According to ML-r2SCAN+rVV10 shifted to the HSE06 gap, triclinic CsH16N6O20P12 [P-1] has a linear absorption coefficient (direct transitions, 589 nm) of 0.0 per μm.
According to ML-r2SCAN+rVV10 shifted to the HSE06 gap, cubic Br3CsF3FrH4 [P213] has a linear absorption coefficient (direct transitions, 589 nm) of 0.0 per μm.